Al₉Au₂Sn (P4/mmm); ML-r2SCAN; ρλ along the most favorable axis: 9.2 ×10⁻¹⁶ Ω m²
HfSc₇In₂Co₂Sb₄ (P-4m2); ML-r2SCAN; density of states at the Fermi level: 0.375 per eV per atom
Zr₂ZnGe (P2₁/m); ML-r2SCAN; ε_2 at 2 eV excluding the intraband (Drude) term: 14.2
a-TeO₂–BaO–TiO₂–SiO₂ (37 mol% TeO₂, 27 mol% BaO, 19 mol% TiO₂, 17 mol% SiO₂); ML-r²SCAN+rVV10 (remark: a learned potential made the glass); avg. bond length: 2.254 angstrom